RhTi$_{2}$Te$_{4}$ [No. 227] by ML-r²SCAN -> localised surface plasmon Q factor (−ε$_{1}$/ε$_{2}$) for 633 nm light 0.0
Rh$_{2}$SnLa$_{3}$ [No. 111] by ML-r²SCAN -> localised surface plasmon Q factor (−ε$_{1}$/ε$_{2}$) for 633 nm light 0.0